Estimates for ideal, clean interfaces

crystal, method, remark, work of separation [J/m²]
P63/mmc Cd(10-11) on P4/mmm SrNb4O6(001), ML-r2SCAN+rVV10, -, 0.93
MnPt (001) [P4/mmm] with a MoO2 (100) [P42/mnm] overlayer, ML-r2SCAN+rVV10, -, 2.33
TiW (110) [Fd-3m] [bcc (110)] with a Mn3Ga (001) [I4/mmm] overlayer, ML-r2SCAN+rVV10, -, 4.15
Pnma Ni2Si(100) on F-43m BN(110), ML-r2SCAN+rVV10, this method failed a lab check: work of separation, 1.88
Rh (111) [Fm-3m] with a PtSe2 (0001) [P-3m1] overlayer, ML-r2SCAN+rVV10, -, 1.86
Cu3TaSe4 (100) [P-43m] with a ZrSiS (001) [P4/nmm] overlayer, ML-r2SCAN+rVV10, this method failed a lab check: work of separation, 0.53
AlSb (100) [F-43m] with a NbO (100) [Pm-3m] overlayer, ML-r2SCAN+rVV10, this method failed a lab check: work of separation, 2.63
RuAl (100) [Pm-3m] with a Nb2C (201) [Pnma] overlayer, ML-r2SCAN+rVV10, -, 6.32
NaRhO2 (10-14) [R-3m] with a RuSe2 (100) [Pa-3] overlayer, ML-r2SCAN+rVV10, -, 1.06
ScRh3 (100) [Pm-3m] with a Lu (0001) [P63/mmc] overlayer, ML-r2SCAN+rVV10, -, 5.22
Fm-3m NiSi2(111) on I-42d CuPN2(110), ML-r2SCAN+rVV10, this method failed a lab check: work of separation, 2.13
RuO2 (110) [P42/mnm] with a Ra (110) [Im-3m] overlayer, ML-r2SCAN+rVV10, -, 2.87
NaF (100) [Fm-3m] with a NiSi2 (111) [Fm-3m] overlayer, ML-r2SCAN+rVV10, this method failed a lab check: work of separation, 0.4
CoAl(110) on MoO2(100) (tugarinovite structure), ML-r2SCAN+rVV10, "this method has passed no lab check, and failed one on pairs that react", 2.16
Gd2Sn2O7 (110) [Fd-3m] with a ZrB12 (110) [Fm-3m] overlayer, ML-r2SCAN+rVV10, this method failed a lab check: work of separation, 1.97
Ni(001) on GeO2(0001) (quartz structure), ML-r2SCAN+rVV10, this method failed a lab check: a work of adhesion's change between two substrates, 0.63